According to ML-r2SCAN+rVV10, the (11-20) surface of SrIn2 in P63/mmc has a surface energy of 0.89 J m⁻².

According to ML-r²SCAN, the (001) surface of Cs2RbCo(CAs)6 in P21/c has a surface energy of 0.13 J m⁻².

At the ML-r²SCAN level, the tetragonal CaAgSb(103) surface in P4/nmm shows a surface energy of 0.63 J m⁻².

At the ML-r²SCAN level, the rhombohedral Sc<sub>4</sub>S(01-15) surface in R-3m shows a surface energy of 1.04 J m⁻².

At the ML-r²SCAN level, the trigonal K<sub>3</sub>TeO<sub>3</sub>I(02-21) surface in P3 shows a surface energy of 0.21 J m⁻².

At the ML-r2SCAN+rVV10 level, the orthorhombic C<sub>8</sub>H<sub>12</sub>B<sub>2</sub>N<sub>4</sub>O<sub>5</sub>(011) surface in P2<sub>1</sub>2<sub>1</sub>2 shows a surface energy of 0.26 J m⁻².

According to ML-r²SCAN, the (110) surface of Li6Ta3Bi5MoCl2O23 in P-1 has a surface energy of 0.54 J m⁻².

According to ML-r2SCAN+rVV10, the rhombohedral Ti<sub>4</sub>InTe<sub>8</sub>(01-12) surface in R-3m has a surface energy of 0.33 J m⁻².

At the ML-r²SCAN level, the (110) surface of SrPbHfGeO6 in F-43m shows a surface energy of 1.16 J m⁻².

At the ML-r²SCAN level, the tetragonal Y<sub>2</sub>Si<sub>5</sub>(213) surface in I4<sub>1</sub>/amd shows a surface energy of 0.85 J m⁻².

At the ML-r²SCAN level, the cubic Sn<sub>12</sub>Pt<sub>4</sub>Bi(301) surface in Im-3 shows a surface energy of 0.70 J m⁻².

At the ML-r²SCAN level, the tetragonal MoNb<sub>2</sub>Te<sub>4</sub>(112) surface in I4/mmm shows a surface energy of 0.33 J m⁻².

According to ML-r2SCAN+rVV10, the monoclinic BiAc<sub>2</sub>K<sub>3</sub>Se<sub>6</sub>(001) surface in C2/m has a surface energy of 0.49 J m⁻².

According to ML-r²SCAN, the orthorhombic Zr<sub>7</sub>Hf(121) surface in Immm has a surface energy of 1.85 J m⁻².

According to ML-r²SCAN, the (110) surface of TmN in Fm-3m has a surface energy of 2.15 J m⁻².

At the ML-r²SCAN level, the tetragonal Re<sub>2</sub>Tc<sub>2</sub>H<sub>3</sub>(103) surface in P-4 shows a surface energy of 2.26 J m⁻².

According to ML-r²SCAN, the (11-2) surface of CoRh2Ga8 in C2/m has a surface energy of 1.00 J m⁻².

According to ML-r²SCAN, the (0001) face of MnGa$_2$Cu$_4$RuPt in No. 147 has a surface energy of 1.44 J m⁻².

According to ML-r²SCAN, the triclinic CuCs<sub>3</sub>O<sub>3</sub>(100) surface in P-1 has a surface energy of 0.21 J m⁻².

At the ML-r²SCAN level, the monoclinic FeLuSi<sub>2</sub>(001) surface in P2<sub>1</sub>/m shows a surface energy of 1.59 J m⁻².

According to ML-r²SCAN, the (211) surface of NbB in Fm-3m has a surface energy of 3.18 J m⁻².

According to ML-r²SCAN, the (121) surface of CdHfO3 in Pnma has a surface energy of 1.38 J m⁻².

At the ML-r2SCAN+rVV10 level, the (101) surface of Ag2CdGeTe4 in I-4 shows a surface energy of 0.40 J m⁻².

At the ML-r²SCAN level, the monoclinic FeSc<sub>3</sub>Si<sub>3</sub>(001) surface in C2/m shows a surface energy of 1.50 J m⁻².

According to ML-r2SCAN+rVV10, the monoclinic AlCd<sub>2</sub>P<sub>5</sub>(100) surface in C2/m has a surface energy of 0.60 J m⁻².

At the ML-r²SCAN level, the trigonal Mo<sub>3</sub>V<sub>8</sub>Ti(11-20) surface in P3m1 shows a surface energy of 2.95 J m⁻².

According to ML-r²SCAN, the triclinic GeSi<sub>2</sub>N<sub>4</sub>(-121) surface in P1 has a surface energy of 2.46 J m⁻².

At the ML-r2SCAN+rVV10 level, the monoclinic Zr<sub>3</sub>La<sub>2</sub>Si<sub>4</sub>(100) surface in P2<sub>1</sub>/c shows a surface energy of 1.37 J m⁻².

According to ML-r²SCAN, the monoclinic Pd<sub>5</sub>S<sub>2</sub>(10-1) surface in C2/c has a surface energy of 0.73 J m⁻².

At the ML-r²SCAN level, the trigonal Mg<sub>6</sub>Zr<sub>2</sub>C(10-12) surface in P-3m1 shows a surface energy of 1.01 J m⁻².

At the ML-r²SCAN level, the orthorhombic FeLaGe<sub>2</sub>(130) surface in Cmcm shows a surface energy of 0.97 J m⁻².

At the ML-r²SCAN level, the orthorhombic Ba<sub>2</sub>Mg<sub>2</sub>Ag<sub>3</sub>Tl<sub>5</sub>Na<sub>2</sub>S<sub>14</sub>(131) surface in C222 shows a surface energy of 0.40 J m⁻².